Surrogate-model predictions

* Ti$_6$O(10-10) (P-31c) grown on Ru$_7$B$_3$(10-10) (P6$_3$mc): ML-predicted r²SCAN+rVV10 work of separation 5.74 J/m²